Learned estimates of DFT results for materials that may not exist (not calculations)

GeAlO<sub>x</sub> glass (Ge:Al = 70:30) / ML-r2SCAN+rVV10 (remark: a learned potential made the glass) / formation energy: -2.10 eV/atom